Estimates, from a fitted model

ML-estimated volume per atom [Å³ per atom]:
Cs2NaGdI6, 45.6
RbYSe2, 30.2
Ca0.92Mn0.08B6, 10.04
CrF6KTl2, 17.00
Ge2LiPbY2, 22.1
NiAs1.88V0.12O6, 10.23
RbLiMo2H4N2O6, 13.57
K9Nd3Cd2I19As, 41.5